Approximate values from a learned model for known or invented materials (not simulated directly).

Calculations on RhAlCo4 (space group F-43m, no. 216) with ML-r²SCAN yield an incompressibility of 201 GPa.

With ML-PBEsol, we obtain for Zr27VS26 (space group P-6m2) an incompressibility of 153 GPa.

Calculations on Mg4In2F3 (space group P-1, no. 2) with ML-r²SCAN yield an incompressibility of 49 GPa.

With ML-r²SCAN, we obtain for V2MnGa2 (space group C2/m, no. 12) an incompressibility of 107 GPa.

With ML-r²SCAN, we obtain for Sc17Mo3TcO35F (space group P1, no. 1) an incompressibility of 185 GPa.

Calculations on SnCl4 (tin tetrachloride) (space group I-43m, no. 217) with ML-r2SCAN+rVV10 yield an incompressibility of 8 GPa.

With ML-r²SCAN, we obtain for Ca4AuSb3 (space group Fdd2) an incompressibility of 41 GPa.

Calculations on La14Cu2Sn2Pt7 (space group I4/mmm, no. 139) with ML-r²SCAN yield an incompressibility of 59 GPa.

Calculations on Y2Ag5Al5 (space group Pm, no. 6) with ML-r²SCAN yield an incompressibility of 94 GPa.

Calculations on Zr4LaO3 (space group Pm-3m, no. 221) with ML-r²SCAN yield an incompressibility of 158 GPa.

Calculations on Ac4PtS7 (space group C2/m, no. 12) with ML-r²SCAN yield an incompressibility of 63 GPa.

Calculations on Sc4Rh2CuZn (space group R-3m, no. 166) with ML-r²SCAN yield an incompressibility of 117 GPa.

Calculations on Ti6FeRuPb2 (space group C2/m, no. 12) with ML-r²SCAN yield an incompressibility of 114 GPa.

Calculations on BaIrAs2 (space group Cmcm, no. 63) with ML-PBEsol yield an incompressibility of 89 GPa.

Calculations on Mg4Ag3Ni (space group R-3m, no. 166) with ML-r²SCAN yield an incompressibility of 75 GPa.

Calculations on AlZnCu3SiRh (space group R3m) with ML-r²SCAN yield an incompressibility of 159 GPa.

With ML-r²SCAN, we obtain for YRhGa (space group P-62m, no. 189) an incompressibility of 117 GPa.

With ML-r²SCAN, we obtain for Y8SiAs3S4 (space group R-3m) an incompressibility of 87 GPa.

Calculations on ZnGeTe (space group P4mm, no. 99) with ML-r2SCAN+rVV10 yield an incompressibility of 52 GPa.

Calculations on MnIr3 (space group R-3m, no. 166) with ML-r²SCAN yield an incompressibility of 287 GPa.

With ML-r²SCAN, we obtain for Cu4Zn3Ag2 (space group C2/m, no. 12) an incompressibility of 127 GPa.

Calculations on Mg3Zr5 (space group Pmm2) with ML-r²SCAN yield an incompressibility of 69 GPa.

With ML-r²SCAN, we obtain for Th2Ru (space group C2/m, no. 12) an incompressibility of 71 GPa.

Calculations on NaCl-type thorium monoarsenide with ML-PBEsol yield an incompressibility of 111 GPa.